Surrogate-model predictions

According to ML-estimated HSE06, a defect pair of Li on the Y site and Be on the Y site in cubic O$_3$Y$_2$ (Ia$\bar{3}$, no. 206) has a binding energy (positive if they attract) (between neutral defects) of 1.48 eV.

According to surrogate HSE06, a defect pair of an interstitial Na atom and Be on the W site in 2H-Se$_2$W has a binding energy (positive if they attract) (Fermi level at mid-gap) of 1.07 eV.

At the ML-estimated r²SCAN level, migration of the Cu interstitial in GaN (P6$_3$mc, no. 186) (wurtzite, charge state +2) shows a migration barrier of 0.83 eV.

At the estimated HSE06 level, a defect pair of Li on the Si site and C on the Si site in alpha-quartz O$_2$Si (remark: shallow levels aren't counted) shows a transition level above valence band (+2/+1) of 0.53 eV.

According to ML-estimated HSE06, a defect pair of Sc on the La site and In on the La site in hexagonal La$_2$O$_3$ (remark: shallow levels aren't counted) has a transition level above valence band (+1/0) of 0.6 eV.

According to ML-estimated HSE06, a defect pair of Si on the Hf site and S on the O site in HfO$_4$Si (I4$_1$/amd, no. 141) has a binding energy (positive if they attract) (Fermi level at mid-gap) of 1.61 eV.

According to estimated HSE06, a defect pair of a Si vacancy and P on the C site in 4H-CSi (remark: shallow levels aren't counted) has a transition level below conduction band (-1/-2) of 0.75 eV.

At the ML-HSE06 level, a defect pair of Se on the P site and B on the Ga site in 3C-GaP shows a binding energy (positive if they attract) (B_Ga(0) + Se_P(+1) → B_Ga–Se_P(+1)) of -0.02 eV.

According to ML-predicted r²SCAN, migration of the Co interstitial in AlN (P6$_3$mc, no. 186) (wurtzite, charge state +3) has a migration barrier of 2.85 eV.

At the surrogate HSE06 level, a defect pair of Si on a lattice site and Cu on a lattice site in diamond-cubic Ge (Fd$\bar{3}$m, no. 227) (remark: shallow levels aren't counted) shows a transition level above valence band (-1/-3) of 0.6 eV.

According to surrogate HSE06, migration of the S$_{O}$–V$_{O}$ pair in GeO$_2$ (P4$_2$/mnm, no. 136) (rutile, charge state +2) has a migration barrier of 2.58 eV.

According to ML-HSE06, a defect pair of Sb on the B site and O on the N site in c-BN has a binding energy (positive if they attract) (O_N(+1) + Sb_B(+1) → O_N–Sb_B(+2)) of 0.23 eV.

According to surrogate HSE06, Al on Hf's site next to interstitial O in monoclinic HfO2 (P21/c) has a binding energy (positive if they attract) (Al_Hf(-1) + O_i(0) → Al_Hf–O_i(-1)) of 0.63 eV.

At the ML-estimated HSE06 level, a defect pair of the O self-interstitial and Zr on the Zn site in GaInO$_4$Zn (P2/m, no. 10) (atomically ordered alloy) (remark: shallow levels aren't counted) shows a transition level above valence band (+2/0) of 1.75 eV.

According to surrogate HSE06, a defect pair of an interstitial Cr atom and Re on the Zr site in monoclinic O$_2$Zr (P2$_1$/c, no. 14) has a binding energy (positive if they attract) (Fermi level at the host's own trapped hole's level) of -1.39 eV.

According to ML-estimated r²SCAN, migration of the Sb interstitial in FOY (R$\bar{3}$m, no. 166) (rhombohedral, charge state +1) has a migration barrier of 1.43 eV.

According to ML-estimated HSE06, Ag on Si's site next to In on Si's site in diamond cubic Si (Fd-3m) has a binding energy (positive if they attract) (between neutral defects) of 1.4 eV.

According to ML-HSE06, a defect pair of Li on the Mg site and La on the Mg site in MgO (Fm$\bar{3}$m, no. 225) has a binding energy (positive if they attract) (La_Mg(+1) + Li_Mg(-1) → La_Mg–Li_Mg(0)) of 0.59 eV.

At the estimated HSE06 level, a defect pair of C on the Ga site and B on the Ga site in zinc-blende GaSb (F$\bar{4}$3m, no. 216) (remark: shallow levels aren't counted) shows a transition level above valence band (+1/-1) of 0.61 eV.

At the ML-estimated HSE06 level, migration of the Ca$_{Sc}$–V$_{Sc}$ pair in O$_3$Sc$_2$ (Ia$\bar{3}$, no. 206) (bixbyite, charge state -4) shows a migration barrier of 2.48 eV.

At the ML-predicted HSE06 level, a defect pair of Sr on the Si site and S on the N site in β-N$_4$Si$_3$ (P6$_3$/m, no. 176) shows a binding energy (positive if they attract) (S_N(+1) + Sr_Si(+1) → S_N–Sr_Si(+2)) of 0.92 eV.

According to ML-estimated r²SCAN, C migration by the vacancy mechanism in SnO (P4/nmm) (tetragonal, on O's site, paired with a vacancy of O, charge -2) has a migration barrier of 2.49 eV.

At the ML-predicted HSE06 level, a defect pair of Sc on a lattice site and As on a lattice site in diamond (C) shows a binding energy (positive if they attract) (As_C(+1) + Sc_C(-1) → As_C–Sc_C(0)) of 0.4 eV.

According to estimated HSE06, a defect pair of an interstitial Co atom and Nb on the Ga site in zinc-blende AsGa has a binding energy (positive if they attract) (Nb_Ga(0) + Co_i(+1) → Nb_Ga–Co_i(+1)) of 0.3 eV.

According to ML-predicted HSE06, a defect pair of an interstitial Cu atom and Cu on the Al site in α-Al$_2$O$_3$ (remark: shallow levels aren't counted) has a transition level above valence band (+3/+2) of 0.31 eV.

According to ML-HSE06, a defect pair of N on the Si site and Ga on the Si site in zinc-blende GeSi (F$\bar{4}$3m, no. 216) (atomically ordered alloy) has a binding energy (positive if they attract) (Ga_Si(-1) + N_Si(-1) → Ga_Si–N_Si(-2)) of -0.1 eV.

According to ML-HSE06, a defect pair of Be on the In site and Al on the In site in bixbyite In$_2$O$_3$ (Ia$\bar{3}$, no. 206) (remark: shallow levels aren't counted) has a transition level above valence band (+2/+1) of 0.49 eV.

At the surrogate HSE06 level, a defect pair of an interstitial Fe atom and Zn on the Ga site in CuAu-I ordered As$_2$GaIn (atomically ordered alloy) shows a binding energy (positive if they attract) (Zn_Ga(-1) + Fe_i(+1) → Zn_Ga–Fe_i(0)) of 0.45 eV.

At the estimated HSE06 level, a defect pair of Zr on the Be site and B on the Be site in wurtzite BeO (P6$_3$mc, no. 186) (remark: shallow levels aren't counted) shows a transition level above valence band (+1/-1) of 6.86 eV.

According to surrogate HSE06, a defect pair of Sb on the Al site and P on the O site in rhombohedral AlLaO$_3$ (remark: shallow levels aren't counted) has a transition level above valence band (+1/-1) of 4.08 eV.

According to estimated HSE06, a defect pair of N on the F site and Ga on the F site in fluorite CaF$_2$ has a binding energy (positive if they attract) (Ga_F(+1) + N_F(-1) → Ga_F–N_F(0)) of 3.98 eV.

According to ML-predicted HSE06, a defect pair of an interstitial Ni atom and F on the As site in zinc-blende AlAs (F$\bar{4}$3m, no. 216) has a binding energy (positive if they attract) (F_As(0) + Ni_i(0) → F_As–Ni_i(0)) of 0.82 eV.